Approximate values from a learned model for materials that may not exist (not first-principles results)

| crystal | space group | system | functional | remark | (0/−) thermodynamic transition level above the valence band edge [eV] |
|---|---|---|---|---|---|
| TlVO(SO₄)₂ | #19 | platinum atom occupying a vanadium lattice site | ML-r2SCAN with HSE06 band edges | further charges may be stable | 1.89 |
| ZnAlAsS | #160 | nitrogen atom occupying an arsenic lattice site | ML-DD-RSH-CAM | further charges may be stable | 2.19 |
| LaInO₃ (lanthanum indate) | #62 | nitrogen atom occupying an oxygen lattice site | ML-HSE | further charges may be stable | 1.92 |
| Sr₃CaZr₃C₁₀O₃₀ | #12 | oxygen vacancy | ML-DD-RSH-CAM | further charges may be stable | 7.40 |
| Zr₃GeO₈ | #121 | neodymium atom occupying a zirconium lattice site | ML-HSE | further charges may be stable; 4f levels left out | 0.58 |
| YAl₇N₈ | #8 | vanadium atom occupying an yttrium lattice site | ML-HSE | further charges may be stable | 3.72 |
| MgZn₂N₂ | #164 | lithium atom occupying a magnesium lattice site | ML-HSE | further charges may be stable | 0.00 |
| SrTiSiO5 | C2/c | Cr on Ti's site | ML-r2SCAN with HSE06 band edges | further charges may be stable | 2.52 |